Read every value below as a machine-learned estimate of what the stated method would give, not as a calculation or measurement. Some random noise has been added.

The predicted neutral binding energy (referenced to the two isolated neutral defects, positive if pairing is favoured) for a pair of adjacent defects in MoS2 (P63/mmc) comprising the Na_Mo substitutional defect and an extra Na atom between lattice sites, using ML-HSE06, is 1.13 eV.
For the Pt-on-Mo substitution directly beside an empty Mo lattice site in monolayer MoS2, ML-HSE06 gives the pair dissociation energy (energy needed to split the neutral pair into isolated neutral defects) as 1.2 eV.
For a system consisting of quartz-type GeO2 containing one Cl atom in an interstitial position and the C-on-O substitution as nearest neighbours, the ML-HSE06 neutral-pair binding energy is 3.8 eV.
The short answer is that the ML-HSE06 binding energy (drop in energy from two distant neutral defects to one neutral pair) for the Ag_i defect directly beside the Si_La substitutional defect in hexagonal La2O3 is about 0.6 eV.
Entry for InGaAs2 containing the Bi_In substitutional defect and interstitial Mn as nearest neighbours: ML-HSE06 binding energy (separated minus paired, all defects neutral) = 0.8 eV.
In ML-HSE06, the neutral-pair binding energy associated with interstitial S and the Li_i defect side by side in In0.5Ga0.5As, with In and Ga in alternate (001) planes (the real alloy is mostly random) is 0.67 eV.
Evaluating the pairing energy (isolated neutral defects minus neutral pair, positive if bound) for the nearest-neighbour pair of the C interstitial and the Co-on-Hf substitution in HfO2 (P21/c) with ML-HSE06 gives 2.8 eV.
The predicted neutral complex binding energy for an extra Mn atom between lattice sites with Mn at an interstitial site as its nearest neighbour in quartz-type GeO2, using ML-HSE06, is 1.2 eV.
Next is an interstitial Sc atom with the Al_i defect as its nearest neighbour in BAs, where ML-HSE06 puts the binding energy (drop in energy from two distant neutral defects to one neutral pair) at 1.1 eV.
If ML-HSE06 is used for a single O interstitial as a nearest neighbour of substitutional Zn on the Ge site in GeO2 (P3121), the resulting pair dissociation energy (energy needed to split the neutral pair into isolated neutral defects) is about 2.1 eV.
With ML-HSE06, the pair binding energy (energy of the isolated neutral defects minus that of the neutral pair) for the 1NN complex of Ta at an interstitial site with the Sc interstitial in Hf0.5Zr0.5O2 in hafnia's polar orthorhombic form, with Hf and Zr in alternate (001) planes is about -0.36 eV.
Note on substitutional Mn on the In site and an empty P lattice site side by side in InP: defect-pair binding energy (all species neutral, positive for attraction) with ML-HSE06 is -0.5 eV.
Here the neutral-state binding energy for a single Se atom replacing S and H substituting for S on neighbouring sites in zinc-blende ZnS is given by ML-HSE06 as 0.6 eV.
The complex binding energy (sum of the two neutral formation energies minus that of the neutral pair) obtained with ML-HSE06 for the first-neighbour pair formed by the Sc interstitial and interstitial vanadium in bixbyite Y2O3 is 0.1 eV.
The short answer is that the ML-HSE06 neutral binding energy (referenced to the two isolated neutral defects, positive if pairing is favoured) for hexagonal La2O3 in which a vacancy left by a missing O atom has captured an extra Cl atom between lattice sites is 6.3 eV.
If ML-HSE06 is used for an interstitial Hf atom directly beside an interstitial Ag atom in InGaAs2 (P-4m2), the resulting binding energy (cost of moving the two defects far apart, all species neutral) is 1.0 eV.
